F-43m GaAs(110) on Cmme Pb2OClF(001)
functional: ML-r2SCAN+rVV10 with HSE06 band edges
valence offset (film less substrate): 2.50 eV